1L-MoSi2N4 contacted by vanadium ditelluride
functional: ML-r2SCAN+rVV10
unrelaxed work of separation: 0.29 J/m²